Estimated by a model fitted to DFT

[ML-r2SCAN+rVV10] Pmn21 TaIrTe4(001) on Fm-3m Ni(100): interfacial work of separation = 1.75 J m-2
[ML-r2SCAN+rVV10] HoRh (110) [Pm-3m] on top of Ir3Si (101) [I4/mcm]: interfacial work of separation = 4.07 J m-2
[ML-r2SCAN+rVV10] V6C5 (0001) [P3112] on top of Ta2N (0001) [P-31m]: interfacial work of separation = 7.1 J m-2
[ML-r2SCAN+rVV10] Ti (0001)–Y-ended YB2 (0001) interface (remark: this method has passed no lab check, and failed one on pairs that react): interfacial work of separation = 2.79 J m-2
[ML-r2SCAN+rVV10] PbTiO3 (110) [Pm-3m] on top of Tb2O2Te (103) [I4/mmm]: interfacial work of separation = 1.42 J m-2
[ML-r2SCAN+rVV10] I4/mmm La2BiO2(101) on P-3m1 Ti2O(01-11): interfacial work of separation = 1.79 J m-2
[ML-r2SCAN+rVV10] BaS (100) [Fm-3m] on top of B6P (10-11) [R-3m]: interfacial work of separation = 0.99 J m-2
[ML-r2SCAN+rVV10] YSi (010) [Cmcm] on top of Cu3PSe4 (010) [Pmn21] (remark: this method failed a lab check: work of separation): interfacial work of separation = 2.28 J m-2
[ML-r2SCAN+rVV10] TaRu (101) [P4/mmm] on top of Er (10-10) [P63/mmc]: interfacial work of separation = 3.41 J m-2
[ML-r2SCAN+rVV10] Tl (0001) [P63/mmc] on top of Rh (100) [Fm-3m]: interfacial work of separation = 2.83 J m-2
[ML-r2SCAN+rVV10] LiI (110) [Fm-3m] on top of Ge3N4 (10-10) [P31c]: interfacial work of separation = 1.13 J m-2
[ML-r2SCAN+rVV10] C2/m Ta2Te3(20-1) on P42/mnm RuO2(101): interfacial work of separation = 0.45 J m-2
[ML-r2SCAN+rVV10] TiGe2 (010) [Fddd] on top of GaSb (111)A [F-43m] (remark: this method failed a lab check: work of separation): interfacial work of separation = 1.31 J m-2
[ML-r2SCAN+rVV10] BaMoO3 (110) [Pm-3m] on top of Ti2O (01-11) [P-3m1]: interfacial work of separation = 2.33 J m-2
[ML-r2SCAN+rVV10] MoSi2 (001) [I4/mmm] on top of NbN (10-11) [P-6m2]: interfacial work of separation = 3.46 J m-2
[ML-r2SCAN+rVV10] P3121 IrGe4(0001) on I4/mmm Pa(110): interfacial work of separation = 3.42 J m-2
[ML-r2SCAN+rVV10] Gd2BiO2 (001) [I4/mmm] on top of Cu2CdGeTe4 (001) [I-42m] (remark: this method failed a lab check: work of separation): interfacial work of separation = 2.22 J m-2
[ML-r2SCAN+rVV10] Pb(111) on TiSi2(111) (C54 structure) (remark: this method has passed no lab check, and failed one on pairs that react): interfacial work of separation = 0.97 J m-2
[ML-r2SCAN+rVV10] SrMg2N2 (0001) [P-3m1] on top of Nd2O2S (0001) [P-3m1]: interfacial work of separation = 0.8 J m-2
[ML-r2SCAN+rVV10] Ir (001)–ScB2 (10−11) interface (remark: this method has passed no lab check, and failed one on pairs that react): interfacial work of separation = 4.74 J m-2
[ML-r2SCAN+rVV10] SrSi6N8 (100) [Imm2] on top of KErTe2 (10-14) [R-3m]: interfacial work of separation = 1.22 J m-2
[ML-r2SCAN+rVV10] Ca (111)–Y-ended YB2 (0001) interface (remark: this method has passed no lab check, and failed one on pairs that react): interfacial work of separation = 1.34 J m-2
[ML-r2SCAN+rVV10] R-3m KSmS2(0001) on R3m MoS2(0001): interfacial work of separation = 0.25 J m-2
[ML-r2SCAN+rVV10] Ba(110) on TiO2(001) (anatase structure) (remark: this method failed a lab check: a work of adhesion's change between two substrates): interfacial work of separation = 1.9 J m-2
[ML-r2SCAN+rVV10] RuAl (111) [Pm-3m] on top of V2AlC (0001) [P63/mmc]: interfacial work of separation = 5.34 J m-2
[ML-r2SCAN+rVV10] Ta5B6 (111) [Cmmm] on top of NaCl (110) [Fm-3m] (remark: this method failed a lab check: work of separation): interfacial work of separation = 0.65 J m-2
[ML-r2SCAN+rVV10] Co (0001) [P63/mmc] on top of Ir3Si (001) [I4/mcm]: interfacial work of separation = 4.73 J m-2
[ML-r2SCAN+rVV10] ZrSiSe (001) [P4/nmm] on top of RuAl (111) [Pm-3m]: interfacial work of separation = 1.95 J m-2
[ML-r2SCAN+rVV10] PtIn2 (110) [Fm-3m] on top of ZrSi (001) [Cmcm]: interfacial work of separation = 2.18 J m-2
[ML-r2SCAN+rVV10] NiSb2 (010) [Pnnm] on top of KYS2 (0001) [R-3m] (remark: this method failed a lab check: work of separation): interfacial work of separation = 0.31 J m-2
[ML-r2SCAN+rVV10] Nb3Te4 (10-10) [P63/m] on top of C (0001) [P63/mmc]: interfacial work of separation = 0.57 J m-2
[ML-r2SCAN+rVV10] BaNbO3 (100) [Pm-3m] on top of NiAl (111) [Pm-3m]: interfacial work of separation = 2.14 J m-2